ML-r2SCAN predicts that DyMnVIn4Pt12 (C2/m) has a B0 of 184 GPa.
ML-r2SCAN predicts that Mg15VRu8FeIn7 (Cm) has a B0 of 88 GPa.